amorphous boron-nitrogen (76 at.% B and 24 at.% N, density 1.848 g/cm³) | ML-r2SCAN+rVV10 (remark: a learned potential made the glass; the potential biases the coordination) | mean coordination: 4
CaGeP2Se5 [Pmc2_1] | ML-r2SCAN+rVV10 | energy spacing of the two uppermost valence bands: 0.01 eV
Ni7P4Ti3 [Cccm] | ML-DFT (r2SCAN) (remark: probably metallic, and in good metals electrons carry most of the heat) | minimum lattice thermal conductivity: 1.6 W/(m·K)
Pd2Sb4Sr3 [C2/m] | ML-r2SCAN+rVV10 | interband ε2 at 2 eV: 14
Ca2MgTeS6 [P-42m] | ML-DFT (r2SCAN) | ΔE to next CB: 0.8 eV
K2AgSb [Cmcm], at 300 K | ML-DFT (r2SCAN) | lattice thermal conductivity along the c axis: 1.2 W/(m·K)
Er2Ge2Hf [I4/mmm] | ML-DFT (r2SCAN) | R(450 nm): 45 %
CuS5Sr2Ta [Cmc2_1] | ML-DFT (r2SCAN) | ρλ along the most favorable axis: 160 ×10⁻¹⁶ Ω m²
Ca2Ge3Ir4P [P-4m2] | ML-DFT (r2SCAN) | lowest plasma frequency ωp: 2.1 eV
Cd2PdY [Pc] | ML-DFT (r2SCAN) | interband ε2 at 2 eV: 17
Ba2MgTaO6 [Fm-3m] | ML-DFT (r2SCAN) | interband ε2 at 0.5 eV: 6
LiAl3As2Se2 [P-4m2] | ML-DFT (r2SCAN) | basal-plane hole effective mass: 0.7 m_e